compound & symmetry & system & method & migration barrier [eV] \\
\hline
Ca3In2O5S & P4/mmm & Ca migration by the interstitial mechanism, charge: 2, path: the easiest & ML-r2SCAN on a learned potential's paths & 0.47 \\
GeBi$_{4}$Te$_{7}$ & No. 164 & Te diffusion via vacancies, ion charge: -2, path: the easiest & ML-HSE06 on a learned potential's paths & 1.27 \\
LaAuAs & P63/mmc & As migration by the interstitial mechanism, path: the easiest & ML-r2SCAN+rVV10 on a learned potential's paths & 0.48 \\
MoB2 & P6/mmm & B migration by the vacancy mechanism, path: the easiest & ML-r2SCAN on a learned potential's paths & 1.14 \\